Estimated by a model fitted to DFT

Task: estimate the surrogate r²SCAN+rVV10 result for Ir(111) on top of V3Sb(111).
Answer: separation work 5.39 J m-2

Task: estimate the surrogate r²SCAN+rVV10 result for δ-NbN(100) on top of Cu2HgSiTe4(001) (remark: this method failed a lab check: work of separation).
Answer: separation work 1.05 J m-2

Q: What does surrogate r²SCAN+rVV10 give for Sn(101) on top of CaBr2(100) (remark: this method failed a lab check: work of separation)?
A: The separation work is 0.25 J m-2.

Task: estimate the surrogate r²SCAN+rVV10 result for Sm2O2S(0001) on top of CdF2(111).
Answer: separation work 1.6 J m-2

Q: What does surrogate r²SCAN+rVV10 give for Pt2Si3(10-10) on top of SrBi2Ta2O9(100) (remark: this method failed a lab check: work of separation)?
A: The separation work is 1.59 J m-2.

Task: estimate the surrogate r²SCAN+rVV10 result for Pd3Te2(010) on top of KLuS2(10-11) (remark: this method failed a lab check: work of separation).
Answer: separation work 0.84 J m-2

Q: What does surrogate r²SCAN+rVV10 give for Pnnm Pd2B(010) on I-43m Pd16S7(110)?
A: The separation work is 3.07 J m-2.

Q: What does surrogate r²SCAN+rVV10 give for Pm-3m TiRu(110) on I4/mmm VNi3(101)?
A: The separation work is 4.93 J m-2.

Q: What does surrogate r²SCAN+rVV10 give for NbIr3(110) on top of LaGaO3(001) (remark: this method failed a lab check: work of separation)?
A: The separation work is 2.46 J m-2.

Q: What does surrogate r²SCAN+rVV10 give for Sr3Ti2O7(001) on top of Cu2HgSiTe4(001)?
A: The separation work is 0.66 J m-2.

Q: What does surrogate r²SCAN+rVV10 give for Nb(110) on top of B-terminated aluminium diboride-type HfB2(0001) (remark: this method has passed no lab check, and failed one on pairs that react)?
A: The ideal work of separation (W_sep) is 6.88 J m-2.

Task: estimate the surrogate r²SCAN+rVV10 result for P-3m1 CaMg2As2(0001) on F-43m SiGe(110).
Answer: separation work 0.97 J m-2

Q: What does surrogate r²SCAN+rVV10 give for rhombohedral MoS2(0001) on top of Ba3P2O8(01-15)?
A: The separation work is 0.39 J m-2.

Task: estimate the surrogate r²SCAN+rVV10 result for Fm-3m NdSb(100) on I4/mcm Ni2B(101).
Answer: separation work 2.49 J m-2

Q: What does surrogate r²SCAN+rVV10 give for NaInSe2(01-12) on top of c-BN(110)?
A: The separation work is 0.26 J m-2.

Task: estimate the surrogate r²SCAN+rVV10 result for P63/mmc Zr2InN(0001) on Pmmn Cu3Sn(100).
Answer: separation work 3.39 J m-2

Q: What does surrogate r²SCAN+rVV10 give for BaCO3(101) on top of SrWO4(001)?
A: The separation work is 0.71 J m-2.

Q: What does surrogate r²SCAN+rVV10 give for I4/mcm Zr2Ni(101) on P63/mmc La(0001)?
A: The separation work is 2.47 J m-2.

Task: estimate the surrogate r²SCAN+rVV10 result for CuAlTe2(110) on top of cubic CdS(110).
Answer: separation work 1.15 J m-2

Task: estimate the surrogate r²SCAN+rVV10 result for NaBr(100) on top of ScAlN2(110) [wurtzite (10-10)].
Answer: separation work 0.6 J m-2

Q: What does surrogate r²SCAN+rVV10 give for LaRh(001) on top of Ag(110)?
A: The separation work is 2.05 J m-2.

Q: What does surrogate r²SCAN+rVV10 give for Sc(0001) on top of Si-terminated 312 MAX-type Ti3SiC2(0001) (remark: this method has passed no lab check, and failed one on pairs that react)?
A: The ideal work of separation (W_sep) is 4.15 J m-2.

Task: estimate the surrogate r²SCAN+rVV10 result for Al(100) on top of PtGe2(101).
Answer: separation work 2.27 J m-2

Q: What does surrogate r²SCAN+rVV10 give for YSi(111) on top of Nb2O5(001) (remark: this method failed a lab check: work of separation)?
A: The separation work is 1.47 J m-2.

Task: estimate the surrogate r²SCAN+rVV10 result for ZnGeAs2(110) on top of KBr(110).
Answer: separation work 0.27 J m-2

Task: estimate the surrogate r²SCAN+rVV10 result for TaN(10-10) [P-6m2] on top of ZrRu(100).
Answer: separation work 3.91 J m-2

Q: What does surrogate r²SCAN+rVV10 give for F-43m NiMnSb(100) on Pm-3m ZrRh3(100)?
A: The separation work is 4.11 J m-2.

Task: estimate the surrogate r²SCAN+rVV10 result for Be(0001) on top of C40-type VSi2(11−21) (remark: this method has passed no lab check, and failed one on pairs that react).
Answer: ideal work of separation (W_sep) 2.77 J m-2

Task: estimate the surrogate r²SCAN+rVV10 result for Mo(110) on top of Al-terminated 211 MAX-type Ti2AlN(0001) (remark: this method has passed no lab check, and failed one on pairs that react).
Answer: ideal work of separation (W_sep) 4.63 J m-2

Task: estimate the surrogate r²SCAN+rVV10 result for PtSn2(110) on top of GdScO3(001) (remark: this method failed a lab check: work of separation).
Answer: separation work 0.91 J m-2

Q: What does surrogate r²SCAN+rVV10 give for Zr(0001) on top of SrPo(100) (remark: this method failed a lab check: work of separation)?
A: The separation work is 1.27 J m-2.

Q: What does surrogate r²SCAN+rVV10 give for TlBr(100) on top of CaHI(001)?
A: The separation work is 0.2 J m-2.